Bi6AgHf6S19Cl5 in P21/m was studied in ML-r2SCAN+rVV10, where its Young modulus equals 48 GPa. Within ML-DFT-r2SCAN, intermetallic ZrTa<sub>3</sub> in P31m, No. 157 is found to have a Young modulus of 120 GPa.